Learned estimates of DFT results for possibly hypothetical materials

[ML-DFT-HSE06] K4B9As9 (001) surface (space group P-1), from the bulk band edges: ionization potential (IP) = 3.55 eV
[ML-DFT-HSE06] BaLaThCu3Bi4 (space group Cc), (010) surface, from the bulk band edges: ionization potential (IP) = 3.94 eV
[ML-DFT-HSE06] BaYLiSe3 (131) surface (space group Cmcm), from the bulk band edges: ionization potential (IP) = 5.14 eV
[ML-r²SCAN+rVV10] Sr2SbF (110) surface (space group Cmce), from the bulk band edges: ionization potential (IP) = 3.17 eV
[ML-DFT-HSE06] Y2VSe4 (001) surface (space group P21/m), from the bulk band edges: ionization potential (IP) = 4.81 eV
[ML-DFT-r2SCAN] Ba5Si2N6 (114) surface (space group C2/m), from the bulk band edges: ionization potential (IP) = 1.72 eV
[ML-DFT-r2SCAN] Sc2MoO4 (100) surface (space group Fd-3m), from the bulk band edges: ionization potential (IP) = 3.52 eV
[ML-r²SCAN+rVV10] Ga2GeSe4 (011) surface (space group Cccm), from the bulk band edges: ionization potential (IP) = 5.88 eV
[ML-r²SCAN+rVV10] CaInBr3 (110) surface (space group Cmcm), from the bulk band edges: ionization potential (IP) = 6.03 eV
[ML-r²SCAN+U+rVV10] Sr2VCl6 (211) surface (space group I4/mmm), from the bulk band edges: ionization potential (IP) = 5.61 eV
[ML-DFT-r2SCAN] NdAlO3 (110) surface (space group Pm-3m), from the bulk band edges (remark: 4f levels left out): ionization potential (IP) = 6.79 eV
[ML-DFT-HSE06] BaTiF6 (01-15) surface (space group R-3m), from the bulk band edges: ionization potential (IP) = 10.49 eV
[ML-r²SCAN+U] FeLaO3 (10-11) surface (space group R-3c), from the bulk band edges: ionization potential (IP) = 4.90 eV
[ML-DFT-HSE06] CoNbO4 (space group P-1), (010) surface, from the bulk band edges: ionization potential (IP) = 8.16 eV
[ML-DFT-HSE06] GeOF2 (space group Pca21), (010) surface, from the bulk band edges: ionization potential (IP) = 11.17 eV
[ML-DFT-r2SCAN] BiCrBPTe6 (2-1-13) surface (space group R3), from the bulk band edges: ionization potential (IP) = 5.09 eV
[ML-DFT-r2SCAN] BaSrCuO3 (100) surface (space group Cmcm), from the bulk band edges: ionization potential (IP) = 2.98 eV
[ML-DFT-HSE06] Ba2NiMoO6 (001) surface (space group P-1), from the bulk band edges: ionization potential (IP) = 5.08 eV
[ML-DFT-HSE06] Cu2ZnGeTeSe3 (111) surface (space group Cm), from the bulk band edges: ionization potential (IP) = 5.46 eV
[ML-DFT-HSE06] P2BeSiTe4 (211) surface (space group I-42m), from the bulk band edges: ionization potential (IP) = 5.19 eV
[ML-DFT-r2SCAN] K2Ca2PoO6 (40-3) surface (space group C2/m), from the bulk band edges: ionization potential (IP) = 5.11 eV
[ML-DFT-r2SCAN] Ba4AlRuO8 (space group Cmmm), (041) surface, from the bulk band edges: ionization potential (IP) = 3.42 eV
[ML-DFT-HSE06] CsHgAsSe3 (102) surface (space group P21/c), from the bulk band edges: ionization potential (IP) = 5.24 eV
[ML-DFT-r2SCAN] Al4NS3Cl3 (100) surface (space group Cmc21), from the bulk band edges: ionization potential (IP) = 7.36 eV